Learned estimates of DFT results (not calculations).

| Formula | Space group | System | Functional | Remark | Result |
|---|---|---|---|---|---|
| SrPdPt2 | R-3m | - | ML-r2SCAN | - | intensity reflection coefficient at 633 nm 63.0 % |
| rhombohedral ordered Ba<sub>0.75</sub>Ca<sub>0.25</sub>Br<sub>2</sub> | R-3m, rhombohedral | - | ML-r²SCAN+rVV10 shifted to the HSE06 gap | - | RI at 589 nm 1.81 |
| CaMnSe2 | R3m | at 300 K | ML-r²SCAN+rVV10 | - | phonon frequency at which cumulative κ<sub>lat</sub> reaches 50% of the total 54.1 cm⁻¹ |
| rhombohedral LaCoPHO<sub>5</sub> | R3, rhombohedral | - | ML-r²SCAN+U | - | electron effective mass along c 12.4 m0 |
| monoclinic VO<sub>6</sub>N<sub>2</sub>H<sub>4</sub>Cl<sub>2</sub> | P2<sub>1</sub>, monoclinic | - | ML-r²SCAN+rVV10 and HSE06 | - | max. thickness-mode k² 1.84 % |
| SrCaZr2N4 | Cmc21 | - | ML-r2SCAN | - | r2SCAN band gap without spin-orbit coupling 0.90 eV |
| monoclinic Li<sub>5</sub>Sn<sub>2</sub>Si<sub>2</sub>O<sub>9</sub>(PO<sub>4</sub>) | Pm, monoclinic | - | ML-r2SCAN | - | predicted direct band gap deformation potential ∂E<sub>g</sub>,dir/∂ln V -5.05 eV |
| tetragonal ordered Cd<sub>0.5</sub>Zn<sub>0.5</sub>SiAs<sub>2</sub> | I-4, tetragonal | - | ML-vdW-DF-cx | - | ρ 4.98 g cm⁻³ |
| cubic TaN | Fm-3m, cubic | - | ML-r2SCAN | - | max. phononic bandgap width 268 cm⁻¹ |
| tetragonal Ba<sub>2</sub>TeO | P4/nmm, tetragonal | - | ML-r²SCAN+rVV10 | - | CB1–CB2 separation 0.44 eV |
| trigonal MnSnTeO<sub>6</sub> | P-31c, trigonal | - | ML-r²SCAN+U | - | C<sub>13</sub> 67 GPa |
| orthorhombic CrLi<sub>6</sub>Al<sub>2</sub> | Fmmm, orthorhombic | - | ML-r2SCAN | - | ħω_p,min 3.00 eV |
| orthorhombic Mn<sub>24</sub>Ge<sub>8</sub>PdO<sub>3</sub> | Pmn2<sub>1</sub>, orthorhombic | - | ML-r2SCAN | - | ħω_p,min 1.18 eV |
| amorphous Si<sub>0.61</sub>Mg<sub>0.32</sub>Te<sub>0.07</sub>O<sub>1.68</sub> | - | - | ML-r²SCAN+rVV10 | a learned potential made the glass | mean bond length 1.791 Å |
| orthorhombic PdO | P2<sub>1</sub>2<sub>1</sub>2<sub>1</sub>, orthorhombic | - | ML-r2SCAN | - | electron polaron binding energy E<sub>p</sub> 10 meV |
| monoclinic Tl<sub>2</sub>PaCl<sub>2</sub>Br<sub>4</sub> | C2/m, monoclinic | - | ML-r²SCAN+rVV10 shifted to the HSE06 gap | - | photon energy at which the direct absorption coefficient reaches 1 μm⁻¹ 4.12 eV |